Estimated by a model fitted to DFT

Within ML-HSE06, Ti on Si's site next to interstitial H in silicon is found to have a binding energy (positive if they attract) (Fermi level at mid-gap) of 0.44 eV.
Within ML-predicted HSE06, the 1NN complex of one F atom in place of a host N atom with a vacancy on the N sublattice in hexagonal BN is found to have a binding energy (attraction positive) for F_N(0) + v_N(+1) → F_N–v_N(+1) of 1.29 eV.
A nearest-neighbor pair of titanium substituting for zirconium and rhenium on the zirconium site in monoclinic ZrO2 was studied in ML-estimated HSE06, where its binding energy, neutral complex from neutral partners equals 0.26 eV.
Within ML-estimated HSE06, the complex formed by vanadium replacing C and Ti replacing C in 4H-silicon carbide is found to have a binding energy (positive if they attract) (Ti_C(0) + vanadium_C(+1) → Ti_C–vanadium_C(+1)) of 0.5 eV.
A single As vacancy adjacent to a single Ti atom replacing Ga in zinc-blende GaAs was studied in ML-estimated HSE06, where its energy released by the reaction Ti_Ga(0) + v_As(-1) → Ti_Ga–v_As(-1) equals 0.76 eV.
Within ML-predicted HSE06, the Nb_Hf-Ti_Hf complex in monoclinic HfO2 (P21/c) is found to have a fixed-charge binding energy (q = 0) of 0.34 eV.
The Al_Ge substitutional defect and interstitial Cl on neighbouring sites in quartz-type GeO2 was studied in ML-estimated HSE06, where its binding energy for Al_Ge(+1) + Cl_i(+1) → Al_Ge–Cl_i(+2) equals 0.37 eV.
Within ML-estimated HSE06, a single W atom replacing Ga and Sn on the Ga sublattice side by side in monoclinic Ga2O3 is found to have a pair binding energy (Sn_Ga(+1) + W_Ga(+1) → Sn_Ga–W_Ga(+2)) of -0.38 eV.
Within estimated HSE06, the C_Al-Fe_Al pair in alpha-Al2O3 is found to have an energy gain upon C_Al(-3) + Fe_Al(-1) → C_Al–Fe_Al(-4) of 0.53 eV.
B at an Al site paired with an extra, interstitial Co atom in wurtzite AlN was studied in ML-estimated HSE06, where its charge-conserving binding energy for B_Al(0) + Co_i(+1) → B_Al–Co_i(+1) equals 0.79 eV.
Within ML-estimated HSE06, the nearest-neighbour pair of Br at a site normally held by N and Na at an interstitial site in β-Si3N4 is found to have a binding energy in the neutral charge state of 1.16 eV.
Within surrogate HSE06, Sc on the Hf site next to Y replacing a Hf atom in Hf0.5Zr0.5O2 in hafnia's polar orthorhombic form, with Hf and Zr in alternate (001) planes is found to have a complex binding energy for total charge +1 of 0.96 eV.
Within surrogate HSE06, the Be_Ga-Zn_Ga complex in In0.5Ga0.5As, with In and Ga in alternate (001) planes (the real alloy is mostly random) is found to have a binding energy in the neutral charge state of -0.29 eV.
A vacancy of In next to interstitial Ni in bixbyite In2O3 (Ia-3) was studied in surrogate HSE06, where its complex binding energy, v_In(-3) + Ni_i(+2) → v_In–Ni_i(-1) equals 4.44 eV.
Within ML-predicted HSE06, an extra Na atom between lattice sites next to substitutional I on the C site in C (Fd-3m) is found to have a binding energy (positive if they attract) (I_C(0) + Na_i(+1) → I_C–Na_i(+1)) of 1.17 eV.
Y at a site normally held by Zn adjacent to the O interstitial in zincite (ZnO) was studied in estimated HSE06, where its binding energy for Y_Zn(+1) + O_i(0) → Y_Zn–O_i(+1) equals 0.34 eV.
A complex of the Ga vacancy and a Ga vacancy in zinc-blende GaP (F-43m) was studied in ML-estimated HSE06, where its binding energy (positive if they attract) (between neutral defects) equals 1.09 eV.
A nearest-neighbor pair of gallium at a silicon site and beryllium on the silicon site in α-quartz SiO2 was studied in surrogate HSE06, where its pair binding energy for a Fermi level at the valence band's top equals 1.27 eV.
The first-neighbour pair formed by C at a site normally held by Se and Sc substituting for W in 2H-WSe2 was studied in estimated HSE06, where its stabilization energy of the pair in C_Se(0) + Sc_W(+1) → C_Se–Sc_W(+1) equals 0.93 eV.
The Nb_Hf-Sr_Hf pair in HfSiO4 (I41/amd) was studied in ML-estimated HSE06, where its energy lowering upon pairing, Nb_Hf(+1) + Sr_Hf(0) → Nb_Hf–Sr_Hf(+1) equals 0.27 eV.
The nearest-neighbour pair of W substituting for Si and N at an interstitial site in zinc-blende SiGe (an ordered alloy) was studied in ML-estimated HSE06, where its association energy for W_Si(+1) + N_i(0) → W_Si–N_i(+1) equals 1.2 eV.
Ba on Ga's site next to F on N's site in wurtzite GaN was studied in ML-estimated HSE06, where its binding energy with the Fermi level at mid-gap equals 2.18 eV.
A single P atom replacing Ge adjacent to S at a site normally held by Ge in diamond-cubic Ge (Fd-3m) was studied in ML-HSE06, where its binding energy of the complex formed via P_Ge(+1) + S_Ge(0) → P_Ge–S_Ge(+1) equals 0.92 eV.
Ge in place of one La atom next to Nb in place of one Al atom in rhombohedral LaAlO3 (R-3c) was studied in ML-HSE06, where its binding energy (positive if they attract) (between neutral defects) equals 1.95 eV.
The Mn_Zn-Ti_Zn complex in sphalerite ZnTe was studied in ML-predicted HSE06, where its binding energy of the pair in charge state +1 equals 0.22 eV.
Zn replacing a Ga atom next to an extra, interstitial O atom in InGaZnO4 (P2/m) (an ordered alloy) was studied in ML-predicted HSE06, where its pair binding energy (Zn_Ga(0) + O_i(+1) → Zn_Ga–O_i(+1)) equals 0.47 eV.
Within ML-HSE06, a single La atom replacing In immediately neighbouring one Ga atom in place of a host P atom in cubic InP (F-43m) is found to have a binding energy at E_F = mid-gap of 0.19 eV.
A nearest-neighbor pair of a W atom occupying a Zn site and a F atom occupying a S site in sphalerite (ZnS) was studied in ML-estimated HSE06, where its binding energy (Fermi level at the valence band's top) equals -0.64 eV.
Within estimated HSE06, phosphorus replacing a scandium atom beside nitrogen at an oxygen site in cubic Sc2O3 (Ia-3) is found to have a binding energy of the complex formed via N_O(+3) + P_Sc(+2) → N_O–P_Sc(+5) of 0.36 eV.